Estimated by a model fitted to DFT

ML-estimated r2SCAN+rVV10 predicts that the MnPt (001)/TiN (100) interface has a work of separation of 2.35 J m⁻². ML-estimated r2SCAN+rVV10 gives the TiO$_2$ (112) (I4$_1$/amd)/FeAs$_2$ (010) interface a work of separation of 1.26 J m⁻².